# Neural-network predictions for known or invented materials

Calculations on Sb<sub>2</sub>Te<sub>3</sub>(0001) on a CoAsS(010) substrate with ML-r²SCAN+rVV10 with HSE06 band edges yield a valence offset (film less substrate) of 0.8 eV.
Calculations on Pnma SrH2(100) on Cmc21 Ge2ON2(110) with ML-r²SCAN+rVV10 with HSE06 band edges yield a valence offset (film less substrate) of 1.3 eV.
Calculations on F-43m BeTe(110) on I4/mmm Rb2HgO2(001), fit 2 with ML-r²SCAN+rVV10 with HSE06 band edges yield a valence offset (film less substrate) of -1.0 eV.
With ML-r²SCAN+rVV10 with HSE06 band edges, we obtain for Ba<sub>2</sub>In<sub>2</sub>O<sub>5</sub>(100) on a SrMg<sub>2</sub>N<sub>2</sub>(10-11) substrate a valence offset (film less substrate) of -0.3 eV.
Calculations on Cu<sub>3</sub>NbSe<sub>4</sub>(100) on a CdP<sub>2</sub>(100) substrate with ML-r²SCAN+rVV10 with HSE06 band edges yield a valence offset (film less substrate) of -0.6 eV.
With ML-r²SCAN+rVV10 with HSE06 band edges, we obtain for cubic C(110) on a WS<sub>2</sub>(0001) substrate, lattice match 2 a valence offset (film less substrate) of -1.4 eV.
With ML-r²SCAN+rVV10 with HSE06 band edges, we obtain for t-HfO<sub>2</sub>(100) on a SnS(100) substrate a valence offset (film less substrate) of -2.9 eV.
Calculations on PbSe(110) on a CsCl(110) substrate with ML-r²SCAN+rVV10 with HSE06 band edges yield a valence offset (film less substrate) of 3.0 eV.
Calculations on YPO<sub>4</sub>(100) on a HfSe<sub>3</sub>(001) substrate with ML-r²SCAN+rVV10 with HSE06 band edges yield a valence offset (film less substrate) of -2.7 eV.
Calculations on SrHfO<sub>3</sub>(010) on a Bi<sub>2</sub>GeO<sub>5</sub>(110) substrate with ML-r²SCAN+rVV10 with HSE06 band edges yield a valence offset (film less substrate) of -0.2 eV.
Calculations on Ar(110) on a SbI<sub>3</sub>(0001) substrate with ML-r²SCAN+rVV10 with HSE06 band edges yield a valence offset (film less substrate) of -4.8 eV.
With ML-r²SCAN+rVV10 with HSE06 band edges, we obtain for F-43m TaRuSb(100) on P-1 CaGe2O5(10-1) a valence offset (film less substrate) of 2.9 eV.
With ML-r²SCAN+rVV10 with HSE06 band edges, we obtain for Si(111) on a CrI<sub>3</sub>(0001) substrate, lattice match 2 a valence offset (film less substrate) of 0.5 eV.
With ML-r²SCAN+rVV10 with HSE06 band edges, we obtain for AlAs(111)B on an Ag<sub>2</sub>BaS<sub>2</sub>(0001) substrate, lattice match 2 a valence offset (film less substrate) of 0.9 eV.
With ML-r²SCAN+rVV10 with HSE06 band edges, we obtain for Fd-3m Mg2GeO4(111) on I4/mmm BaO2(001) a valence offset (film less substrate) of -1.6 eV.
With ML-r²SCAN+rVV10 with HSE06 band edges, we obtain for Cu<sub>2</sub>ZnSiTe<sub>4</sub>(001) on a Sr<sub>2</sub>TiO<sub>4</sub>(001) substrate a valence offset (film less substrate) of 2.0 eV.
With ML-r²SCAN+rVV10 with HSE06 band edges, we obtain for CaF<sub>2</sub>(111) on a CuInS<sub>2</sub>(101) substrate a valence offset (film less substrate) of -4.7 eV.
With ML-r²SCAN+rVV10 with HSE06 band edges, we obtain for Fm-3m RbBr(110) on I-42d CuAlS2(101) a valence offset (film less substrate) of -2.1 eV.
With ML-r²SCAN+rVV10 with HSE06 band edges, we obtain for AgAlTe<sub>2</sub>(101) on a RbPrSe<sub>2</sub>(0001) substrate, lattice match 3 (remark: 4f levels left out) a valence offset (film less substrate) of -1.6 eV.
Calculations on AlPO<sub>4</sub>(0001) on a polar orthorhombic ZrO<sub>2</sub>(100) substrate with ML-r²SCAN+rVV10 with HSE06 band edges yield a valence offset (film less substrate) of -0.7 eV.
Calculations on PbTi<sub>3</sub>O<sub>7</sub>(001) on a MgAl<sub>2</sub>C<sub>2</sub>(0001) substrate with ML-r²SCAN+rVV10 with HSE06 band edges yield a valence offset (film less substrate) of -2.3 eV.
With ML-r²SCAN+rVV10 with HSE06 band edges, we obtain for CdAs<sub>2</sub>O<sub>6</sub>(10-10) on a MoSe<sub>2</sub>(0001) substrate a valence offset (film less substrate) of -4.2 eV.
With ML-r²SCAN+rVV10 with HSE06 band edges, we obtain for rhombohedral CuAlO<sub>2</sub>(01-12) on a tetragonal GeO<sub>2</sub>(110) substrate a valence offset (film less substrate) of 2.7 eV.
With ML-r²SCAN+rVV10 with HSE06 band edges, we obtain for R-3m SrCN2(01-12) on R-3 CaPtF6(01-12) a valence offset (film less substrate) of 2.7 eV.